Calculated results with some random noise added

crystal  system  method  pair binding energy for a Fermi level at the conduction band's bottom [eV]
bixbyite In2O3  Hf on In's site next to W on In's site  approximate HSE06  -0.74